# ML estimates for known or invented materials (not first-principles results)

ML-r²SCAN predicts that TmIrAs (space group Pnma) has a volume of 18 Å³/atom. ML-vdW-DF-cx gives B1 Mg2 N4 Nb1 (space group Pc, No. 7) a volume of 11 Å³/atom. ML-r2SCAN+rVV10 predicts that Mg2 Se6 Tl3 U1 (space group I-4m2, No. 119) has a volume of 28 Å³/atom. ML-r2SCAN+rVV10 gives La2RhTe (space group Cmcm) a volume of 29 Å³/atom. ML-r2SCAN+rVV10 gives Ce10 Gd4 O35 Y6 (space group Cmc2_1, No. 36) a volume of 14 Å³/atom. ML-r²SCAN gives Bi3LaS6 (space group R-3) a volume of 29 Å³/atom. ML-r²SCAN gives Ba3 Pd2 S1 (space group Pmmn, No. 59) a volume of 32 Å³/atom. ML-r²SCAN predicts that Ag3 B2 Rh1 (space group Pm, No. 6) has a volume of 14 Å³/atom. ML-HSE06+D3 predicts that Ba1 In2 Po2 S4 Si1 (space group P1, No. 1) has a volume of 28 Å³/atom. ML-r2SCAN+rVV10 predicts that C12H16INO2S (space group P2_1, No. 4) has a volume of 10.2 Å³/atom. ML-r²SCAN gives In1 Nb3 O9 (space group Pnma, No. 62) a volume of 13 Å³/atom. ML-r2SCAN+rVV10 gives Co1 Ir1 V2 (space group Cmme, No. 67) a volume of 13 Å³/atom.